Estimates, from a fitted model

# ML-estimated fundamental band gap [eV]; ML-estimated elastic modulus E [GPa]; ML-estimated enthalpy of formation from the elements [eV per atom]; ML-estimated bulk modulus [GPa]
Sb0.94Sc0.06OsSe 0.66 200 -0.30 132
LuGaSe2S (space group Pnma) 2.25 60 -1.46 45.5
CaAl1.95Fe0.05Se4 3.24 53 -1.41 39.5
As2HfS5 1.86 36 -0.76 20.1
Ba2Ho3CuCl6I9 3.01 24 -1.92 20.7
Ga1.5Cu0.16S2.84 2.51 58 -0.84 42.9
NaSb2S4 1.83 27 -0.53 22.0
Li0.44Ag0.56GaTe2 1.53 42 -0.50 37.1
NaSbP0.8As1.2S6 2.18 27 -0.46 19.5
Na2MnGeS4 2.74 37 -1.02 37.9
LaNaGeS4 3.28 43 -1.46 32.8
InAs0.77P0.23 0.58 74 -0.31 60
LaO6TaZr 4.36 180 -3.58 141
GaN0.94As0.06 2.70 260 -0.67 186
CsAl5Se8 3.29 38 -1.22 24.6
Cs3LuP2O8 6.96 63 -2.91 48.4